Estimates for ideal, clean interfaces

Within estimated r2SCAN+rVV10, Ru(0001) on Ti-terminated 211 MAX-type Ti2AlC(0001) (remark: this method has passed no lab check, and failed one on pairs that react) is found to have an interfacial cleavage energy of 5.64 J/m2.
Hf5Si3(0001) on top of Ag2BaSnS4(010) was studied in estimated r2SCAN+rVV10 (remark: this method failed a lab check: work of separation), where its work of separation (WoS) equals 2.59 J/m2.
CoGe2(110) on top of IrO2(101) was studied in estimated r2SCAN+rVV10, where its work of separation (WoS) equals 2.79 J/m2.
Within estimated r2SCAN+rVV10, Tb(10-10) on top of TiO2(101) [I41/amd] (remark: this method failed a lab check: work of separation) is found to have a work of separation (WoS) of 2.64 J/m2.
Within estimated r2SCAN+rVV10, P63/mmc Re(0001) on C2/c Cu6Sn5(001) is found to have a work of separation (WoS) of 3.03 J/m2.
Within estimated r2SCAN+rVV10, F-43m CdS(110) on P4/nmm LaCuOSe(102) is found to have a work of separation (WoS) of 0.75 J/m2.
Within estimated r2SCAN+rVV10, Pt(001) on Hf-terminated orthorhombic perovskite-type SrHfO3(101) (remark: this method failed a lab check: a work of adhesion's change between two substrates) is found to have an interfacial cleavage energy of 1.75 J/m2.
PbClF(001) on top of Te(10-10) was studied in estimated r2SCAN+rVV10, where its work of separation (WoS) equals 0.22 J/m2.
Within estimated r2SCAN+rVV10, SrRuO3(100) on top of SiC(110) [F-43m] (remark: this method failed a lab check: work of separation) is found to have a work of separation (WoS) of 3.35 J/m2.
AlB2-type YSi2(11-20) on top of BaS3(100) was studied in estimated r2SCAN+rVV10 (remark: this method failed a lab check: work of separation), where its work of separation (WoS) equals 1.58 J/m2.
CuBr(110) on top of Ge2ON2(110) was studied in estimated r2SCAN+rVV10, where its work of separation (WoS) equals 0.79 J/m2.
Pm-3m Sr3SnO(110) on I4/m Nb5Te4(100) was studied in estimated r2SCAN+rVV10, where its work of separation (WoS) equals 0.49 J/m2.
Within estimated r2SCAN+rVV10, Ir(001) on ruthenium diboride-type OsB2(110) (remark: this method has passed no lab check, and failed one on pairs that react) is found to have an interfacial cleavage energy of 5.05 J/m2.
HgPo(110) on top of LaZn(110) was studied in estimated r2SCAN+rVV10, where its work of separation (WoS) equals 2.14 J/m2.
NdB6(111) on top of TaN(11-20) [P-6m2] was studied in estimated r2SCAN+rVV10, where its work of separation (WoS) equals 3.11 J/m2.
Nb2B3(111) on top of PdGe(101) was studied in estimated r2SCAN+rVV10, where its work of separation (WoS) equals 2.88 J/m2.
Within estimated r2SCAN+rVV10, PtSi(101) on top of NbP(001) is found to have a work of separation (WoS) of 3.94 J/m2.
Pt3Sn(111) on Ga2O3(010) (β-gallia type) was studied in estimated r2SCAN+rVV10 (remark: this method failed a lab check: a work of adhesion's change between two substrates), where its interfacial cleavage energy equals 1.68 J/m2.
Within estimated r2SCAN+rVV10, CuZn(110) on BaSO4(100) (baryte structure) (remark: this method failed a lab check: a work of adhesion's change between two substrates) is found to have an interfacial cleavage energy of 0.51 J/m2.
Within estimated r2SCAN+rVV10, Mo(110) on top of Sb2Te2Se(0001) (remark: this method failed a lab check: work of separation) is found to have a work of separation (WoS) of 1.7 J/m2.
Pnma Cr3C2(001) on Im-3m Ra(110) was studied in estimated r2SCAN+rVV10, where its work of separation (WoS) equals 1.6 J/m2.
cubic HfO2(110) on top of rhombohedral BaTiO3(11-20) was studied in estimated r2SCAN+rVV10, where its work of separation (WoS) equals 2.01 J/m2.
Within estimated r2SCAN+rVV10, F-43m SiC(110) on F-43m GaN(100) is found to have a work of separation (WoS) of 4.1 J/m2.
YNi2(111) on top of Ca3VN3(010) was studied in estimated r2SCAN+rVV10 (remark: this method failed a lab check: work of separation), where its work of separation (WoS) equals 2 J/m2.